| compound | space group | theory | Re(ε) at 633 nm |
|---|---|---|---|
| CoK2Ge17 | Fd-3m | ML-r2SCAN | 15.2 |
| Sc6Zn5Ag5Pd2 | Cmme | ML-r2SCAN | -7.1 |